Q: What does ML-r²SCAN+rVV10 give for Mg2Tl4Si4Se9 (P321)?
A: The ΔE to next CB is 0.30 eV.

Task: estimate the ML-DFT (r2SCAN) result for tetragonal BaCaSi (P4/nmm).
Answer: ⟨ω<sub>ph</sub>⟩ 140 cm-1

Q: What does ML-r²SCAN with HSE06 band edges give for Mg incorporated on the Cu sublattice in tetragonal cuprous sulfide (at the chemical potential limit most favorable to the defect) (remark: further charges may be stable)?
A: The formation energy at the VBM for charge state +1 is 0.53 eV.

Task: estimate the ML-DFT (r2SCAN) result for orthorhombic CaMg<sub>5</sub>In<sub>7</sub> (Imm2).
Answer: real dielectric function ε<sub>1</sub>(633 nm) -25.0